Neural-network predictions for known or invented materials.

We ran ML-r²SCAN+rVV10 on R-3 ZnPtF6(01-12) on Fm-3m CoSi2(110) (remark: this method failed a lab check) and found that its work of separation is 1.71 J/m².